Estimates, from a fitted model

For each compound: ML-estimated high-frequency relative permittivity; ML-estimated Young's modulus [GPa]; ML-estimated formation enthalpy [eV/atom]
Pr2MnCoO6, 5.6 170 -2.80
Pr2MgMnO6, 4.81 210 -3.15
K4I4O13, 3.21 37 -1.02
TlSF, 4.94 28 -1.10
Eu0.94Ba0.06O, 7.4 130 -3.14
antimony pentafluoride, 2.03 34 -2.26
Hg0.92Cd0.08Br2, 4.15 16 -0.64
SCl6, 3.50 11 -0.29
Sn0.35Te0.17Pb0.65Se0.83, 30.1 65 -0.44
ZnCr3C6O10, 3.41 76 -1.34
ReNCl, 8.5 100 -0.37
Rb3Er2Br9, 3.01 20 -2.15
FeI3Br, 6.1 18 -0.32
Er4Si5Se3O13, 3.62 120 -3.12
Na3AlN2, 3.68 90 -0.61
Ba4Ti3O10, 4.71 140 -3.38